At the ML-r2SCAN with HSE06 band edges level, an As vacancy (VAs) in AsBeLi in P4/nmm (at the defect's most favorable μ limit) (remark: further charges may be stable) shows a formation energy with Fermi level in mid gap of 2.0 eV.
According to ML-r2SCAN, a Cd3Pd/a-HfSiO4 gate stack, with 7 O/nm² at the interface (remark: a learned potential made the glass) has a unrelaxed work of separation of 2.3 J/m².
At the ML-r2SCAN level, Ba4Sb2Se9 in P-1 shows a static dielectric constant of 16.
At the ML-r2SCAN level, amorphous Fe40Al28B18Si14 (remark: a learned potential made the glass) shows a density of 5.2 g/cm³.
At the ML-HSE06+SOC level, the junction between GaAs and InxAl1−xSb (x = 0.0625) on a (001) InP substrate (remark: this method failed a lab check) shows an electron barrier from the first layer into the second of 0.6 eV.
At the ML-r2SCAN level, a (0001)-oriented surface of GdO6TaTi in P312 (from the bulk band edges) shows an ionization energy of 5.7 eV.
According to ML-r2SCAN, KZn4(PO4)3 in Pccn has a hole mass of 8 m_e.
At the ML-r2SCAN+U level, FeRh3(SO4)6 in R3 shows a hole mass of 16 m_e.
At the ML-r2SCAN+rVV10 level, (PbO)0.511(SiO2)0.352(Al2O3)0.136 glass (remark: a learned potential made the glass) shows a formation energy of -2.4 eV/atom.
According to ML-r2SCAN+rVV10 with HSE06 band edges, monolayer α-In2Se3 (octahedral In down) on Nb(100) (remark: this method failed a lab check) has an electron barrier of 0.1 eV.
At the ML-r2SCAN+rVV10 level, Fm-3m Tl2PtCl6(111)/P4/nmm BaHfN2(001), fit 2 (remark: this method failed a lab check) shows a work of separation of 0.9 J/m².
According to ML-r2SCAN with HSE06 band edges, Se at the Br position (SeBr) in Ag3Br7Hf in Cm (remark: further charges may be stable) has a transition level above valence band (+1/0) of 0.4 eV.
According to ML-PBEsol, a (210)-oriented surface of CIn8NTaZn3 in Pnma has a work function of 4.1 eV.
According to ML-DD-r2SCANH with spin-orbit coupling, CsPr(CO3)2 in P-1 (remark: 4f levels left out) has an estimated band gap of 8.6 eV.
According to ML-r2SCAN+rVV10, amorphous N52Si48 oxynitride with 58% N (remark: a learned potential made the glass) has a Young's modulus of 139 GPa.
According to ML-r2SCAN, a (11-1)-oriented surface of N8Ta3Y3 in P2_1/c has a surface energy of 1.4 J/m2.